# Machine-learning estimates for materials that may not exist (not simulated directly)

## tetragonal LiSiBS$_4$ (I$\bar{4}$, tetragonal)
ML-r2SCAN with spin–orbit coupling results
valence spin splitting coefficient α: 0.0830 eV Å